Surrogate-model predictions

ML-predicted r²SCAN+rVV10 gives P63/mmc WB2(10-12) on Pm-3m TbHg(110) a work of separation of 2.85 J/m².
ML-predicted r²SCAN+rVV10 predicts that TiO2 (101) [I41/amd]/CuCl (110) [F-43m] has a work of separation of 0.69 J/m².
ML-predicted r²SCAN+rVV10 predicts that TbZn (100) [Pm-3m]/Nb5Se4 (110) [I4/m] has a work of separation of 2.31 J/m².
ML-predicted r²SCAN+rVV10 predicts that Nb (100) [Im-3m]/Hf3Te2 (001) [I4/mmm] has a work of separation of 1.6 J/m².
ML-predicted r²SCAN+rVV10 gives Ni3Ge (110) [Pm-3m]/LiC (011) [Immm] (remark: this method failed a lab check: work of separation) a work of separation of 2.48 J/m².
ML-predicted r²SCAN+rVV10 predicts that Fm-3m Pt(110) on Pnma LaLuO3(001) (remark: this method failed a lab check: work of separation) has a work of separation of 2.03 J/m².
ML-predicted r²SCAN+rVV10 predicts that TiSi (210) [Pnma]/PdCoO2 (0001) [R-3m] has a work of separation of 4.79 J/m².
ML-predicted r²SCAN+rVV10 gives Cmcm CsCuO(110) on R-3m RbTmO2(0001) a work of separation of 0.6 J/m².
ML-predicted r²SCAN+rVV10 gives Ag(001) on BaO(110) (rock salt structure) (remark: this method failed a lab check: a work of adhesion's change between two substrates) a work of separation of 0.92 J/m².
ML-predicted r²SCAN+rVV10 predicts that YCu5 (0001) [P6/mmm]/YB2 (10-10) [P6/mmm] has a work of separation of 4.05 J/m².
ML-predicted r²SCAN+rVV10 predicts that Mo5Si3 (101) [I4/mcm]/Pd (111) [Fm-3m] has a work of separation of 4.68 J/m².
ML-predicted r²SCAN+rVV10 gives ScS (100) [Fm-3m]/Ta2B (101) [I4/mcm] a work of separation of 2.93 J/m².